These calculated values have been blurred a little, so none is exact.

We report the approximate r²SCAN+rVV10 with HSE06 band edges valence offset (film less substrate) for cubic BN(110)/cubic Sc2O3(110) as 2.1 eV.
For a system consisting of tetragonal Sr3SiO5(110)/hexagonal MoS2(0001), the approximate r²SCAN+rVV10 with HSE06 band edges valence offset (film less substrate) is about -0.1 eV.
Turning to cubic CdS(110)/TiO2(110) [P42/mnm], the approximate r²SCAN+rVV10 with HSE06 band edges valence offset (film less substrate) amounts to 2.6 eV.
Going by approximate r²SCAN+rVV10 with HSE06 band edges, the valence offset (film less substrate) for orthorhombic Ca2GeO4(010)/orthorhombic BiGaO3(001) should be -1.30 eV.
Based on approximate r²SCAN+rVV10 with HSE06 band edges, the valence offset (film less substrate) for cubic RaF2(110)/rhombohedral Ba2BiSbO6(10-14) is estimated at about -3.90 eV.
Method: approximate r²SCAN+rVV10 with HSE06 band edges; property: valence offset (film less substrate); structure: orthorhombic AlInN2(110) [wurtzite (10-10)]/triclinic HfZrO4(101) [baddeleyite (-101)]; value: about 1.2 eV.
Here the valence offset (film less substrate) for Pmc21 ScAlN2(010) [wurtzite (10-10)] on Pm-3m CsCl(110) is given by approximate r²SCAN+rVV10 with HSE06 band edges as about 4.04 eV.
In this work, the valence offset (film less substrate) for F-43m CdS(110) on P212121 BaSiO3(001) at the approximate r²SCAN+rVV10 with HSE06 band edges level is 1.02 eV.
If approximate r²SCAN+rVV10 with HSE06 band edges is used for trigonal Ge2Sb2Te5(0001)/tetragonal BaTiO3(110), the resulting valence offset (film less substrate) is about 2.30 eV.
Density functional theory with approximate r²SCAN+rVV10 with HSE06 band edges puts the valence offset (film less substrate) for R-3m RbHoO2(0001) on Pmmm KAuO2(011) (remark: 4f levels left out) at 1.38 eV.
In the case of Pm-3m PbTiO3(100) on Pnma SrZrO3(010), the valence offset (film less substrate) from approximate r²SCAN+rVV10 with HSE06 band edges is about 1.02 eV.
Approximate r²SCAN+rVV10 with HSE06 band edges predicts the valence offset (film less substrate) for Pnma GeSe(001) on I4/mmm Sr4As2O(001) to be about 0.10 eV.
